Surrogate-model predictions

tetragonal dicobalt boride (101) deposited on trigonal titanium ditelluride (0001) by surrogate r2SCAN+rVV10 -> ideal work of separation 1.43 J m-2
A15 trichromium silicide (100) deposited on hexagonal Ti2AlC (0001) by surrogate r2SCAN+rVV10 -> ideal work of separation 4.8 J m-2
tetragonal tin (100) deposited on cubic lanthanum dihydride (110) by surrogate r2SCAN+rVV10 -> ideal work of separation 1.3 J m-2
I4/mmm In(101) on P-3c1 Mg4Ta2O9(0001) by surrogate r2SCAN+rVV10 (remark: this method failed a lab check: work of separation) -> ideal work of separation 0.6 J m-2
hexagonal dysprosium (10-10) deposited on tetragonal HfSiS (001) by surrogate r2SCAN+rVV10 -> ideal work of separation 1.78 J m-2
cubic TbHg (110) deposited on monoclinic copper germanium sulfide (010) by surrogate r2SCAN+rVV10 (remark: this method failed a lab check: work of separation) -> ideal work of separation 2.17 J m-2
cubic SrMg (100) deposited on orthorhombic CaNb2O4 (100) by surrogate r2SCAN+rVV10 (remark: this method failed a lab check: work of separation) -> ideal work of separation 1.2 J m-2
rock-salt gadolinium antimonide (100) deposited on cubic potassium chloride (100) by surrogate r2SCAN+rVV10 (remark: this method failed a lab check: work of separation) -> ideal work of separation 0.71 J m-2
cubic lanthanum monosulfide (100) deposited on cubic germanium (111) by surrogate r2SCAN+rVV10 (remark: this method failed a lab check: work of separation) -> ideal work of separation 1.72 J m-2
L12 NbRh3 (110) deposited on cubic iridium (100) by surrogate r2SCAN+rVV10 -> ideal work of separation 5.84 J m-2
orthorhombic Y3Ge5 (001) deposited on tetragonal titanium trialuminide (001) by surrogate r2SCAN+rVV10 -> ideal work of separation 2.56 J m-2
orthorhombic zirconium monosilicide (010) deposited on C15 ZrW2 (100) by surrogate r2SCAN+rVV10 -> ideal work of separation 4.45 J m-2